Predictions of a model fitted to DFT for possibly hypothetical materials (not simulated directly).

ML-r2SCAN run on Sc2Pt4BSn [R-3m] finished: bulk modulus = 162 GPa
ML-HSE06 run on Cd2AsI [No. 115] finished: predicted bandgap = 1.39 eV
an ML model of the study of adsorption in HSE06+D4 (starting from r2SCAN's structures) run on Pt2Ni3Co(102) surface [No. 123] finished: adsorption energy of hydrogen from HSE06 with the D4 dispersion correction = -0.73 eV
ML-r2SCAN run on In4Au [No. 139] finished: r2SCAN plasma frequency = 7.70 eV
ML-HSE06 run on C8H8Br2HfN2S2(10-1) surface [No. 15], from the bulk band edges finished: ionization potential (IP) = 6.44 eV
ML-r2SCAN+U run on WFeZn2O6 [No. 1] (remark: without LO-TO splitting) finished: highest optical phonon frequency at Γ = 814 1/cm
ML-r2SCAN run on ZnB2GeN4(010) surface [No. 31] finished: ionization potential (IP) = 5.90 eV
an ML model of the study of adsorption in HSE06+D4 (starting from r2SCAN+rVV10's structures) run on Fe4AlSi3 [R3], (02-21) surface finished: HSE06-D4 adsorption energy of CO = -2.27 eV
ML-r2SCAN with HSE06's shift run on amorphous titanium calcium oxynitride (Ca/(Ti+Ca) = 0.38, N/(N+O) = 0.18) (remark: a learned potential made the glass; this method failed a lab check) finished: predicted Eg (Tauc) = 3.73 eV
an ML model of a dielectric-dependent hybrid + spin-orbit coupling run on Ca0.5Pb0.5HfO3/KTaO3 (substrate: PbSnO3(001)) (remark: this method failed a lab check) finished: barrier height for electrons going from the first layer to the second layer = -1.71 eV
ML-r2SCAN run on Al14SiSn3Ge7Pd35 [No. 10] finished: predicted bandgap = 0.00 eV
ML-r2SCAN run on LiUTe2 [P31m], (0001) surface, from the bulk band edges finished: ionization potential (IP) = 3.07 eV
ML-r2SCAN+rVV10 with HSE06 band edges run on β-ZrMo2O8 (11-1)/orthorhombic SiSe2 (110) finished: barrier height for holes going from the film to the substrate = -2.57 eV
ML-r2SCAN run on Mo2YN5 [No. 2] finished: bulk modulus = 147 GPa
ML-r2SCAN run on CuYP2S6 [No. 6] finished: effective mass (holes) = 2.13 m_e
ML-r2SCAN run on Ti [No. 194], isolated Nb solute atom finished: E_sol relative to the pure solute element = 0.39 eV